Estimates from a network trained on simulations.

Calculations on orthorhombic Ba4Mo8Au3S9 (space group #47) with ML-r²SCAN+rVV10 yield an estimated energy band gap of 0.00 eV.
Calculations on NiMnSb(111) on top of V2GaC(0001) with ML-r²SCAN+rVV10 (remark: this method failed a lab check) yield a work of separation of 3.70 J m⁻².
Calculations on the In0.1875Ga0.8125As0.625Sb0.375/InAs1−xPx (x = 0.1875) heterojunction grown on AlP(001) with ML-HSE06 with spin–orbit coupling (remark: this method failed a lab check) yield a hole barrier from In0.1875Ga0.8125As0.625Sb0.375 into InAs0.8125P0.1875 of 0.41 eV.
Calculations on non-crystalline La49C31H11N9 (mass density 2.366 g cm⁻³) with ML-r²SCAN+rVV10 (remark: a learned potential made the glass) yield a Young's modulus E of 64 GPa.
Calculations on amorphous Fe60B30W10 with ML-DFT-r2SCAN (remark: a learned potential made the glass) yield a ΔE_form of 0.04 eV/atom.
Calculations on B and Mg on each other's sites in Mg2AgB3 (space group P-1) (charge: 0) with ML-DFT-r2SCAN yield an energy required to interchange two atoms on nearby lattice sites of 3.34 eV.
Calculations on tetragonal ScHf2Zn3 (space group #123) with ML-DFT-r2SCAN yield an estimated energy band gap of 0.00 eV.
Calculations on amorphous Si79P13Sb8 oxide with ML-r²SCAN+rVV10 (remark: a learned potential made the glass) yield a Young's modulus E of 62 GPa.
Calculations on the (011) surface plane of orthorhombic Rb (space group #70) with ML-DFT-r2SCAN yield a r2SCAN Ead(H2O) of -0.64 eV.
Calculations on monoclinic TmBSe3 (space group #9) with ML-HSE06, on the structure from r²SCAN+rVV10 yield a high-frequency dielectric constant (HSE06) of 6.28.
With ML-DFT-r2SCAN, we obtain for trigonal MgGa2TiN4 (space group #156) a B0 of 188 GPa.
Calculations on tetragonal ScPt2 (space group #141) with ML-PBEsol with spin–orbit coupling yield a ρ(300 K) of 17.7 μΩ-cm.
With ML-r²SCAN+rVV10, we obtain for the (001) surface of Ba4Ge4Se9S3 (space group Pnma) (from the bulk band edges) an IP of 5.38 eV.
With ML-DFT-r2SCAN, we obtain for non-crystalline Ni33B56Fe11 (remark: a learned potential made the glass) a density of 6.67 g cm⁻³.
With ML-DFT-r2SCAN, we obtain for tetragonal Th2Ac4PtGe3 (space group #115) an intraband plasma frequency of 2.40 eV.
Calculations on the Si0.4375Ge0.4375Sn0.125/Hg0.125Cd0.3125Mg0.5625S heterojunction grown on Si(001) with ML-HSE06 with spin–orbit coupling (remark: this method failed a lab check) yield a hole barrier from Si0.4375Ge0.4375Sn0.125 into Hg0.125Cd0.3125Mg0.5625S of 2.17 eV.
Calculations on the (102) surface plane of orthorhombic MgAgAl (space group #38) with ML-DFT-r2SCAN yield a vacuum work function of 4.04 eV.
Calculations on the Ra–Mg antisite pair in orthorhombic RaMgGeO4 (space group #62) (charge: 0) with ML-DFT-r2SCAN yield an energy required to interchange two atoms on nearby lattice sites of 2.73 eV.
With ML-r²SCAN+rVV10, we obtain for triclinic C26H16N2S2 (space group #2) an estimated energy band gap of 1.51 eV.
Calculations on amorphous S80Al10Mg10 oxynitride with 15% N with ML-DFT-r2SCAN (remark: a learned potential made the glass) yield an energy of formation per atom of -2.02 eV/atom.
Calculations on P-4m2 Ga2AsP(112) [zincblende (110)] on Pnma Sb2S3(101), fit 2 with ML-r²SCAN+rVV10 with HSE06 band edges yield a hole barrier from Ga2AsP into Sb2S3 of 0.90 eV.
With ML-r²SCAN+rVV10, we obtain for ZrSi(010) on top of InP(110) (remark: this method failed a lab check) a work of separation of 1.35 J m⁻².
Calculations on Ca2Ti9Hg4O24 (space group R-3m) with ML-DFT-r2SCAN yield an effective hole mass of 2.43 m₀.
Calculations on the In0.125Ga0.875As0.125P0.875/InxGa1−xP (x = 0.25) heterojunction grown on InP(001) with ML-HSE06 with spin–orbit coupling (remark: this method failed a lab check) yield a hole barrier from In0.125Ga0.875As0.125P0.875 into In0.25Ga0.75P of 0.09 eV.
Calculations on a ZnSe(110)/CrS3(001) (P21/m) junction with ML-r²SCAN+rVV10 with HSE06 band edges yield a hole barrier from ZnSe into CrS3 of -0.31 eV.
With ML-r²SCAN with HSE06 band edges, we obtain for EuSi2 on Si(001), with segregated S (remark: this method failed a lab check) an n-type SBH of 0.53 eV.
Calculations on a sulfur vacancy (V_S) in tetragonal Ga2PoS4 (space group #87) with ML-r²SCAN with HSE06 band edges (remark: further charges may be stable) yield an acceptor ionization energy (0/-) of 1.37 eV.
Calculations on monoclinic Zr6GeTa2O18 (space group #4) with ML-DFT-HSE06 yield an estimated energy band gap of 3.75 eV.
With ML-r²SCAN+rVV10 with HSE06 band edges, we obtain for a La2Zr2O7(110)/BeSiN2(010) junction a hole barrier from La2Zr2O7 into BeSiN2 of -0.69 eV.
Calculations on orthorhombic Ca4BeS5 (space group #23) with ML-DFT-HSE06 yield an estimated energy band gap of 3.22 eV.
Calculations on monoclinic Ta4GeC2 (space group #12) with ML-DFT-r2SCAN yield a modulus of rigidity (G) of 112 GPa.
With ML-DFT-HSE06, we obtain for Y16Hf15GeO56 (space group R-3m) an estimated energy band gap of 4.77 eV.